formula & space group & case & method & remark & result \\
\hline
tetragonal Cu₁₁O₈PtSr & I4₁22 & - & ML-DFT-r2SCAN & - & ε∞ (r2SCAN) 7.92 \\
SnSb₂Te₄(0001) covered by Hf(101̄0) & - & - & ML-r2SCAN+rVV10 with HSE06 band edges & this method failed a lab check & electron Schottky barrier -0.03 eV \\
ZnTe(110) with a CsF(110) overlayer & - & - & ML-r2SCAN+rVV10 with HSE06 band edges & - & valence-band offset (CsF minus ZnTe) -3.57 eV \\
non-crystalline Ge₀.₂₁Si₀.₁₂Te₀.₆₇ & - & - & ML-r2SCAN+D3 & a learned potential made the glass & energy of formation 0.05 eV atom⁻¹ \\
Nb2Te2S & C2/m & - & ML-r2SCAN+rVV10 & - & G-modulus 39.8 GPa \\
MgNi12Pt3 & P4/mmm & - & ML-DFT-r2SCAN & - & unscreened plasma frequency 4.91 eV \\
AuZnTi & F-43m & (111) surface & ML-DFT-r2SCAN & - & surface energy γ 1.24 J/m^2 \\
tetragonal Ir₄Ni(110) slab & I4/m & - & ML-DFT-r2SCAN & - & WF 4.84 eV \\
orthorhombic Bi₄Ge₃Mg₃ & Fmmm & - & ML-r2SCAN+rVV10 & - & G-modulus 10.3 GPa \\
rhombohedral Al₃IrO₆ & R3 & - & ML-DFT-r2SCAN & - & bulk modulus B0 261 GPa \\
ZrTaN2 & R-3m & (10-14) surface & an ML model of the study of adsorption in HSE06 (starting from r2SCAN's structures) & - & CO adsorption energy (HSE06) -1.23 eV \\
hexagonal Al₃BPt₅ & P6₃/mcm & - & ML-PBEsol + SOC & - & resistivity ρ at 300 K 31.7 μΩ-cm \\
trigonal CsLaMo₂O₈ & P3̄m1 & interstitial oxygen (Oᵢ) & ML-DD-RSH-CAM & further charges may be stable & (0/-) CTL above the VBM 5.39 eV \\
monoclinic BaBiGaO₄ & P2₁/m & - & ML-DFT-HSE06 & - & estimated Eg 4.23 eV \\
amorphous Si77Al19La4 oxide & - & - & ML-DFT-r2SCAN & a learned potential made the glass & energy of formation -2.98 eV atom⁻¹ \\
monoclinic InScTe₃Zn & P2₁/m & - & ML-r2SCAN+rVV10 & - & bulk modulus B0 28.5 GPa \\
monoclinic O₂SSbY & P2₁/m & - & ML-DFT-r2SCAN & - & ε∞ (r2SCAN) 5.77 \\
monoclinic AsCu₂O₅ & Pc & neutral oxygen vacancy defect (Vac_O), O-rich & ML-DFT-r2SCAN & - & ΔEf 0.77 eV \\
In₀.₃₁₂₅Ga₀.₆₈₇₅N–Mg₀.₀₆₂₅Cd₀.₀₆₂₅Zn₀.₈₇₅O heterointerface grown on GaN(101̄0) & - & - & ML-HSE06 + SOC & this method failed a lab check & conduction-band offset (Mg₀.₀₆₂₅Cd₀.₀₆₂₅Zn₀.₈₇₅O minus In₀.₃₁₂₅Ga₀.₆₈₇₅N) 0.33 eV \\
orthorhombic BaLi₂P₄ & Fddd & - & ML-DFT-r2SCAN & - & estimated Eg 0.29 eV \\
fergusonite O₄TaTb & - & tantalum-site titanium (Ti_Ta) & ML-r2SCAN with HSE06 band edges & further charges may be stable; 4f levels left out & (0/-) CTL above the VBM 1.02 eV \\
Ti2N on Ga2AsP(110) & - & - & ML-r2SCAN with HSE06 band edges & this method failed a lab check & electron Schottky barrier 0.97 eV \\
Li3In5N6 & Cm & - & ML-DFT-HSE06 & - & estimated Eg 1.04 eV \\
AlAs₀.₈₇₅Sb₀.₁₂₅–In₀.₀₆₂₅Al₀.₄₃₇₅Ga₀.₅As heterointerface grown on GaAs(110) & - & - & ML-HSE06 + SOC & this method failed a lab check & conduction-band offset (In₀.₀₆₂₅Al₀.₄₃₇₅Ga₀.₅As minus AlAs₀.₈₇₅Sb₀.₁₂₅) 0.31 eV \\
In₀.₉₃₇₅Ga₀.₀₆₂₅As–In₀.₇₅Al₀.₂₅As heterointerface grown on GaP₀.₅Sb₀.₅(001) & - & - & ML-HSE06 + SOC & this method failed a lab check & valence-band offset (In₀.₉₃₇₅Ga₀.₀₆₂₅As minus In₀.₇₅Al₀.₂₅As) 0.19 eV \\
tetragonal Ag₄Al₆CdTi₂ & P4mm & - & ML-DFT-r2SCAN & - & unscreened plasma frequency 3.89 eV \\
4H-SiC(0001)–ScGe interface & - & - & ML-r2SCAN with HSE06 band edges & this method failed a lab check & electron Schottky barrier 1.18 eV \\
non-crystalline Sn₀.₈₂Ge₀.₁₈O₂ & - & - & ML-r2SCAN+rVV10 & a learned potential made the glass & formation energy E_f -1.71 eV atom⁻¹ \\
orthorhombic InTe₄V & Cmce & - & ML-r2SCAN+U & - & G-modulus 10.5 GPa \\
orthorhombic N₆Ta₃Zr & Pmc2₁ & - & ML-DFT-r2SCAN & - & unscreened plasma frequency 2.06 eV \\
SiGe(110)–TiAl interface & - & - & ML-r2SCAN with HSE06 band edges & this method failed a lab check & electron Schottky barrier 0.51 eV \\
cubic Bi₃Ga₅O₁₂ & Ia3̄d & gallium vacancy defect (Vac_Ga), in the growth that favours it most & ML-r2SCAN with HSE06 band edges & further charges may be stable & defect formation energy at mid-gap -0.11 eV \\